Surrogate-model predictions

## CsCl-type TlCl(100)/cubic SrTiO₃(100) junction
ML-estimated r²SCAN+rVV10 results
ideal work of separation: 0.57 J/m^2

## orthorhombic MoO₃(100)/chalcopyrite CaGeN₂(110) junction
ML-estimated r²SCAN+rVV10 results
ideal work of separation: 0.81 J/m^2

## monoclinic TaAs₂(201̄)/WC-type MoP(0001) junction
ML-estimated r²SCAN+rVV10 results
ideal work of separation: 4.17 J/m^2

## fcc Ag(110)/α-Pt₂Si(100) junction
ML-estimated r²SCAN+rVV10 results
ideal work of separation: 2.63 J/m^2

## monoclinic NbSe₃(001)/fcc Ac(111) junction
ML-estimated r²SCAN+rVV10 results
ideal work of separation: 2.08 J/m^2

## Pm-3m TiTc(100) on Pm-3m ScF3(100)
ML-estimated r²SCAN+rVV10 results
remark: this method failed a lab check: work of separation
ideal work of separation: 0.58 J/m^2

## Sr-terminated cubic perovskite-type SrMoO₃(001) with a Ga(010) overlayer
ML-estimated r²SCAN+rVV10 results
remark: this method has passed no lab check, and failed one on pairs that react
ideal work of separation: 1.1 J/m^2

## orthorhombic PdSe₂(001)/cubic ZnAl₂O₄(100) junction
ML-estimated r²SCAN+rVV10 results
ideal work of separation: 0.62 J/m^2